Estimated by a model fitted to DFT

We ran ML-predicted r2SCAN+rVV10 on fcc Pt (110) on a bcc Na (110) substrate and found that its work of separation W$_{sep}$ is 2.24 J m⁻².
We ran ML-predicted r2SCAN+rVV10 on rhombohedral PdCoO$_{2}$ (01$\bar{1}$2) on an orthorhombic Ag$_{2}$GeS$_{3}$ (110) substrate (remark: this method failed a lab check: work of separation) and found that its work of separation W$_{sep}$ is 1.12 J m⁻².
We ran ML-predicted r2SCAN+rVV10 on hexagonal Ru (0001) on a tetragonal TaP (001) substrate and found that its work of separation W$_{sep}$ is 5.69 J m⁻².
We ran ML-predicted r2SCAN+rVV10 on trigonal HfTe$_{2}$ (0001) on a rhombohedral CdCl$_{2}$ (0001) substrate (remark: this method failed a lab check: work of separation) and found that its work of separation W$_{sep}$ is 0.26 J m⁻².
We ran ML-predicted r2SCAN+rVV10 on tetragonal TiAl$_{3}$ (101) on a cubic NaCl (100) substrate (remark: this method failed a lab check: work of separation) and found that its work of separation W$_{sep}$ is 0.29 J m⁻².
We ran ML-predicted r2SCAN+rVV10 on tetragonal ZrSiSe (001) on a tetragonal ZnGeAs$_{2}$ (100) substrate (remark: this method failed a lab check: work of separation) and found that its work of separation W$_{sep}$ is 0.19 J m⁻².
When Pm-3m VTc(110) on R-3m Ti5Al2C3(0001) is calculated with ML-predicted r2SCAN+rVV10, the work of separation W$_{sep}$ is 5.08 J m⁻².
When I4/mmm TiH2(101) on P42/mnm TiO2(110) is calculated with ML-predicted r2SCAN+rVV10 (remark: this method failed a lab check: work of separation), the work of separation W$_{sep}$ is 1.41 J m⁻².